Surrogate-model predictions

When a tetragonal Ta4N5(001)/fcc Co(100) stack is calculated with surrogate r²SCAN+rVV10, the work of separation is 2.7 J/m².
When Al3Sc(111) on LiCl(001) is calculated with surrogate r²SCAN+rVV10 (remark: this method failed a lab check: a work of adhesion's change between two substrates), the work of separation is 0.3 J/m².
We ran surrogate r²SCAN+rVV10 on a hexagonal Zr(10-11)/hexagonal Hf(0001) stack and found that its work of separation is 3.6 J/m².
We ran surrogate r²SCAN+rVV10 on a cubic LaPd3(110)/hexagonal WN(10-12) stack and found that its work of separation is 3.8 J/m².
When a cubic GaAs(111)B/tetragonal K2PdCl4(100) stack is calculated with surrogate r²SCAN+rVV10, the work of separation is 0.2 J/m².
When a L12 ThRh3(110)/tetragonal La2O2Te(103) stack is calculated with surrogate r²SCAN+rVV10 (remark: this method failed a lab check: work of separation), the work of separation is 1.9 J/m².
When La(001) on Ti-terminated Ti2GaC(0001) is calculated with surrogate r²SCAN+rVV10 (remark: this method has passed no lab check, and failed one on pairs that react), the work of separation is 2.6 J/m².
We ran surrogate r²SCAN+rVV10 on an orthorhombic HfSi2(010)/D022 NbGa3(101) stack and found that its work of separation is 3.1 J/m².
We ran surrogate r²SCAN+rVV10 on a tetragonal Cu2ZnSnSe4(100)/tetragonal Ba2ZrO4(001) stack and found that its work of separation is 0.4 J/m².
When a rhombohedral RbLuSe2(10-14)/wurtzite-derived Zn2PN3(100) stack is calculated with surrogate r²SCAN+rVV10, the work of separation is 0.8 J/m².
When a cubic YP(100)/orthorhombic ScAlN2(110) [wurtzite (10-10)] stack is calculated with surrogate r²SCAN+rVV10 (remark: this method failed a lab check: work of separation), the work of separation is 1.2 J/m².
When a cubic SiGe(110)/cubic CdF2(110) stack is calculated with surrogate r²SCAN+rVV10, the work of separation is 1.9 J/m².
When a cubic DyH2(110)/α-GaGeTe(0001) stack is calculated with surrogate r²SCAN+rVV10 (remark: this method failed a lab check: work of separation), the work of separation is 0.6 J/m².
When Fm-3m NdSe(100) on Pm-3m Ti3InN(100) is calculated with surrogate r²SCAN+rVV10, the work of separation is 2.1 J/m².
We ran surrogate r²SCAN+rVV10 on an α-Ti3AlC2(0001)/tetragonal CdZnTe2(100) [zincblende (110)] stack (remark: this method failed a lab check: work of separation) and found that its work of separation is 2.3 J/m².
When a tetragonal Cr5B3(001)/fcc Pt(100) stack is calculated with surrogate r²SCAN+rVV10, the work of separation is 6.3 J/m².
We ran surrogate r²SCAN+rVV10 on a hexagonal TaSi2(10-10)/tetragonal CdSnP2(110) stack (remark: this method failed a lab check: work of separation) and found that its work of separation is 2 J/m².
We ran surrogate r²SCAN+rVV10 on Pm-3m MgPd(100) on R-3m Bi2Te2S(0001) (remark: this method failed a lab check: work of separation) and found that its work of separation is 1.2 J/m².
When an α-Pt2Si(100)/tetragonal MgSiAs2(101) stack is calculated with surrogate r²SCAN+rVV10 (remark: this method failed a lab check: work of separation), the work of separation is 1.9 J/m².
We ran surrogate r²SCAN+rVV10 on an α-Pa(110)/antifluorite Rh2P(111) stack and found that its work of separation is 4.1 J/m².
When a rhombohedral KPrS2(10-14)/tetragonal MgF2(100) stack is calculated with surrogate r²SCAN+rVV10, the work of separation is 0.4 J/m².
We ran surrogate r²SCAN+rVV10 on a cubic V3Sb(110)/cubic Lu2Ti2O7(110) stack (remark: this method failed a lab check: work of separation) and found that its work of separation is 2.4 J/m².
We ran surrogate r²SCAN+rVV10 on an orthorhombic IrSi(101)/orthorhombic PtGe(101) stack and found that its work of separation is 2.8 J/m².
We ran surrogate r²SCAN+rVV10 on an A15 Nb3Au(100)/pyrochlore Bi2Ru2O7(111) stack and found that its work of separation is 4.2 J/m².
When a tetragonal WSi2(110)/orthorhombic CaTiO3(010) stack is calculated with surrogate r²SCAN+rVV10 (remark: this method failed a lab check: work of separation), the work of separation is 1.5 J/m².
We ran surrogate r²SCAN+rVV10 on Pm-3m NiAl(110) on P-3m1 La2O2S(0001) (remark: this method failed a lab check: work of separation) and found that its work of separation is 1 J/m².
We ran surrogate r²SCAN+rVV10 on a hexagonal ZrB2(0001)/tetragonal BiOCl(001) stack (remark: this method failed a lab check: work of separation) and found that its work of separation is 1.6 J/m².
We ran surrogate r²SCAN+rVV10 on a cubic TaN(100)/hexagonal Mg(10-11) stack and found that its work of separation is 1.9 J/m².
We ran surrogate r²SCAN+rVV10 on I4/mcm Ta2B(101) on Pbam Bi2Al4O9(010) (remark: this method failed a lab check: work of separation) and found that its work of separation is 2.6 J/m².
When a hexagonal Nd(0001)/orthorhombic RuAs2(001) stack is calculated with surrogate r²SCAN+rVV10 (remark: this method failed a lab check: work of separation), the work of separation is 3.3 J/m².
When a tetragonal NbPd3(101)/hexagonal PbI2(0001) stack is calculated with surrogate r²SCAN+rVV10 (remark: this method failed a lab check: work of separation), the work of separation is 1.1 J/m².
We ran surrogate r²SCAN+rVV10 on a hexagonal PbI2(0001)/tetragonal BiOCl(001) stack and found that its work of separation is 0.2 J/m².